These notes report only estimates from a machine-learned model of what the named methods would give, not calculations or measurements. Some random noise has been added.

Going by ML-estimated r2SCAN+rVV10, the work of separation after relaxation for the interface between Sn(100) and B-terminated HfB₂(0001) containing Cl at a dose of 3.9e14 cm^-2 (remark: this method has passed no lab check, and failed one on pairs that react) should be 1.2 J m⁻².
As for LiTaO₃(101̄0) coated with Ir(001), with B impurities at 5.7e14 cm⁻² at the boundary (remark: this method failed a lab check: a work of adhesion's change between two substrates), the impurity-modified work of separation with ML-estimated r2SCAN+rVV10 comes out at 1.9 J m⁻².
For the In(101)/Al-terminated Ta₂AlC(0001) interface after the addition of 0.80 ML of H (remark: not checked against measurements), ML-estimated r2SCAN gives the relaxed separation work (lower of the values for leaving the impurity on the film or on the substrate) as 0.72 J m⁻².
The ML-estimated r2SCAN+rVV10 prediction for the work of separation after relaxation of NaTaO₃(001) coated with Cr(110), with Cl at 1/4 monolayer coverage at the boundary (remark: this method failed a lab check: a work of adhesion's change between two substrates) is 0.55 J m⁻².
Estimated relaxed film-substrate work of separation for a layer of Ir(001) on a substrate of rutile-structured TiO₂(100) with 2.5 atoms of N per square nanometre sandwiched between them (remark: not checked against measurements) (ML-estimated r2SCAN): 0.5 J m⁻².
Within ML-estimated r2SCAN+rVV10, the relaxed work of separation (cost per unit area of detaching the film, with the impurity on the more favourable face) for the interface between NiAl(110) and MgF₂(110) containing Mn at a dose of 1.3e15 cm^-2 (remark: this method failed a lab check: a work of adhesion's change between two substrates) comes to 0.65 J m⁻².
For reference, the ML-estimated r2SCAN work of separation for the Co(0001)/AlN(101̄0) interface after the addition of a sheet density of 6.5e14 C atoms per cm² (remark: not checked against measurements) is 2.8 J m⁻².
For a system consisting of Zn(0001) bonded to LaScO₃(100) with H at an areal density of 8.0 nm^-2 in between (remark: this method failed a lab check: a work of adhesion's change between two substrates), the ML-estimated r2SCAN+rVV10 work of separation (relaxed, with the impurity staying on whichever surface gives the lower energy) is about 0.4 J m⁻².
Within ML-estimated r2SCAN+rVV10, the interfacial work of separation (both surfaces relaxed, impurity retained by the one that binds it more strongly) for an overlayer of Ag(111) on baddeleyite-structured HfO₂(111) with 2.1 atoms of Al per square nanometre at the buried interface (remark: this method failed a lab check: a work of adhesion's change between two substrates) comes to 0.9 J m⁻².
The interfacial work of separation obtained with ML-estimated r2SCAN+rVV10 for the W(110)/Al₂SiO₅(001) interface after the addition of 1.1e15 H atoms per square centimetre (remark: this method failed a lab check: a work of adhesion's change between two substrates) is 0.9 J m⁻².
